Machine-learning estimates, not calculations

{"compound": "HfZrO4", "space_group": "Pc", "system": "nearest-neighbour configuration of the Na_i defect and the Sc-on-Hf substitution, an ordered alloy", "method": "estimated HSE06", "neutral-state association energy [eV]": 5.06}
{"compound": "monoclinic ZrO2", "space_group": "P21/c", "system": "Be replacing a Zr atom beside B replacing a Zr atom", "method": "ML-estimated HSE06", "energy gain upon B_Zr(-1) + Be_Zr(0) → B_Zr–Be_Zr(-1) [eV]": 1.12}
{"compound": "4H-SiC", "space_group": "P63mc", "system": "first-neighbour pair formed by one Ni atom in an interstitial position and Ga occupying one Si site", "method": "ML-estimated HSE06", "binding energy (positive if they attract) (Ga_Si(-1) + Ni_i(+1) → Ga_Si–Ni_i(0)) [eV]": 0.84}
{"compound": "α-Al2O3", "system": "Ag replacing an Al atom paired with Li substituting for Al", "method": "ML-estimated HSE06", "defect-pair binding energy for Ag_Al(-1) + Li_Al(-2) → Ag_Al–Li_Al(-3) [eV]": -0.33}
{"compound": "wurtzite ZnO", "system": "La-on-Zn substitution and one Ta atom in place of a host Zn atom on neighbouring sites", "method": "ML-HSE06", "complex binding energy with E_F at mid-gap [eV]": -1.16}
{"compound": "monoclinic HfO2", "system": "As on the O sublattice immediately neighbouring interstitial O", "method": "ML-predicted HSE06", "charge-neutral pair binding energy [eV]": 2.71}
{"compound": "diamond (C)", "system": "Al_C-Li_C complex", "method": "estimated HSE06", "binding energy evaluated at mid-gap [eV]": 3.02}
{"compound": "wurtzite AlN", "system": "C_Al substitution paired with Zn in place of one Al atom", "method": "ML-HSE06", "binding energy (positive if they attract) (between neutral defects) [eV]": 4.05}
{"compound": "α-quartz GeO2", "space_group": "P3121", "system": "Se_O-V_Ge pair", "method": "ML-estimated HSE06", "binding energy (positive if they attract) (between neutral defects) [eV]": 5.09}
{"compound": "wurtzite GaN", "space_group": "P63mc", "system": "Hf substituting for Ga paired with In substituting for Ga", "method": "ML-HSE06", "neutral binding energy [eV]": 0.02}
{"compound": "rhombohedral LaAlO3", "system": "Na_i-Ni_i complex", "method": "estimated HSE06", "complex binding energy with E_F at the valence band's top [eV]": -0.39}
{"compound": "CuAu-I ordered InGaAs2", "space_group": "P-4m2", "system": "first-neighbour pair formed by the P_In substitutional defect and Ba substituting for In, an ordered alloy", "method": "ML-HSE06", "binding energy associated with Ba_In(-1) + P_In(+2) → Ba_In–P_In(+1) [eV]": 0.97}